Estimates, from a fitted model

Columns: ML-estimated band gap [eV]; ML-estimated elastic modulus E [gigapascals]; ML-estimated Debye temperature θ_D [K]; ML-estimated formation enthalpy [eV per atom]; ML-estimated thermal conductivity [W/(cm K)]
In₀.₇Ga₁.₃HgSe₄ = 1.81 49.6 192 -0.59 0.010
Ba8ZnCr4Br2O19 = 1.93 66 282 -2.64 0.013
Sn₀.₄Co₀.₆S₂ = 1.07 104 352 -0.47 0.058
dysprosium(III) selenide = 1.82 83 235 -2.10 0.015
Cu₀.₁K₀.₉InTe₂ = 1.48 28.3 150 -0.73 0.0060
PdK₂Se₈ = 1.50 22.9 163 -0.51 0.009
Cs6Ho21S34Br = 2.43 67 238 -2.27 0.013
CaSO3.85N0.15 = 7.18 65 427 -2.38 0.026
La₀.₁₅Hf₀.₈₅O₁.₉ = 5.33 234 439 -3.85 0.027
YbH₂IO₂ (P2₁/m, no. 11) = 3.41 63 248 -1.97 0.026
Fe2SiTe4 = 0.45 41.5 177 -0.21 0.015
LiCdB₀.₁N₀.₉ = 1.27 117 386 -0.29 0.047
AlZrPN₄ = 3.61 248 674 -1.30 0.078
PbPdTl₂Cl₆ = 1.82 20.7 133 -1.03 0.0048
CuYCsS₃ (Cmcm, no. 63) = 1.95 55 236 -1.61 0.011
Co₀.₃₄Ba₀.₆₆S = 1.56 60 246 -1.76 0.011
P2IrS6 = 1.82 46.5 231 -0.36 0.09
Sc2Ga0.85In0.15F9 = 8.90 111 460 -3.81 0.051
SrNiP2Se6.3Te0.7 = 1.27 38.0 183 -0.58 0.011
TaRb₃S₄ = 3.35 18.7 152 -1.44 0.009
PtSnS = 0.82 160 305 -0.67 0.063
Mg₀.₉₅Ca₀.₀₅S = 5.08 121 523 -1.77 0.052
SbSeI₀.₀₆Br₀.₉₄ = 1.85 26.5 147 -0.42 0.008
Li7Mn2O6 = 2.75 137 637 -2.11 0.042